Machine-learning estimates, not calculations

1. orthorhombic YGe₃(010)/rhombohedral SrCN₂(01-12): surrogate r2SCAN+rVV10 (remark: this method failed a lab check: work of separation) ideal work of separation 1.19 J/m2
2. hexagonal PtSn(10-10)/orthorhombic NiB(010): surrogate r2SCAN+rVV10 ideal work of separation 1.76 J/m2
3. cubic BeS(111)A/trigonal CaZn₂As₂(0001): surrogate r2SCAN+rVV10 ideal work of separation 0.6 J/m2
4. tetragonal MgSb₂O₆(100)/cubic Ag₂O(110): surrogate r2SCAN+rVV10 ideal work of separation 0.85 J/m2
5. rhombohedral Ga₂O₃(0001)/cubic InAs(110): surrogate r2SCAN+rVV10 ideal work of separation 0.79 J/m2
6. tetragonal Pt₂Si(100)/hexagonal Pt₂Si₃(10-10): surrogate r2SCAN+rVV10 ideal work of separation 2.55 J/m2
7. cubic K₂Pt(110)/cubic PbF₂(110): surrogate r2SCAN+rVV10 ideal work of separation 0.8 J/m2
8. monoclinic YTaO₄(001)/monoclinic HfSe₃(001): surrogate r2SCAN+rVV10 ideal work of separation 0.29 J/m2
9. hexagonal Nb₂GaC(10-10)/tetragonal Mo₅Si₃(110): surrogate r2SCAN+rVV10 ideal work of separation 2.87 J/m2
10. orthorhombic LaRh(010)/cubic CsBr(110): surrogate r2SCAN+rVV10 (remark: this method failed a lab check: work of separation) ideal work of separation 0.46 J/m2
11. I41/amd HfSiO4(110) on Pnma ThSe2(100): surrogate r2SCAN+rVV10 ideal work of separation 0.75 J/m2
12. cubic NdHg(100)/tetragonal YSi₂(101): surrogate r2SCAN+rVV10 ideal work of separation 2.55 J/m2
13. orthorhombic PtGe₂(010)/orthorhombic V₂MoO₈(010): surrogate r2SCAN+rVV10 (remark: this method failed a lab check: work of separation) ideal work of separation 1.24 J/m2
14. cubic ZrC(100)/cubic RbCaF₃(100): surrogate r2SCAN+rVV10 (remark: this method failed a lab check: work of separation) ideal work of separation 0.67 J/m2
15. cubic Th(100)/orthorhombic CaTiO₃(010): surrogate r2SCAN+rVV10 (remark: this method failed a lab check: work of separation) ideal work of separation 2.31 J/m2
16. hexagonal Zr(10-11)/rhombohedral Sb₂Te₃(0001): surrogate r2SCAN+rVV10 (remark: this method failed a lab check: work of separation) ideal work of separation 2.56 J/m2
17. cubic VIr₃(100)/cubic Li₃NbO₄(100): surrogate r2SCAN+rVV10 (remark: this method failed a lab check: work of separation) ideal work of separation 1.39 J/m2
18. cubic Ag(110)/tetragonal CuGaSe₂(101): surrogate r2SCAN+rVV10 (remark: this method failed a lab check: work of separation) ideal work of separation 1.07 J/m2
19. hexagonal Zr(10-10)/tetragonal Nb₅Si₃(100): surrogate r2SCAN+rVV10 ideal work of separation 3.96 J/m2
20. cubic ThP(100)/tetragonal AgAlSe₂(110): surrogate r2SCAN+rVV10 (remark: this method failed a lab check: work of separation) ideal work of separation 1.12 J/m2
21. monoclinic Al₂O₃(100)/cubic LiCl(100): surrogate r2SCAN+rVV10 ideal work of separation 0.28 J/m2
22. In(101)/Si-terminated La₂SiO₅(010) interface: surrogate r2SCAN+rVV10 (remark: this method failed a lab check: a work of adhesion's change between two substrates) ideal work of separation 0.48 J/m2
23. tetragonal FeGa₃(001)/cubic Ca₄Al₆O₁₃(100): surrogate r2SCAN+rVV10 ideal work of separation 1.2 J/m2
24. hexagonal Sc₅Ge₃(10-10)/rhombohedral NaLuS₂(10-14): surrogate r2SCAN+rVV10 (remark: this method failed a lab check: work of separation) ideal work of separation 1.28 J/m2